ML-r²SCAN gives AgBiS2 in C2/c an electron effective mass of 0.4 m_0.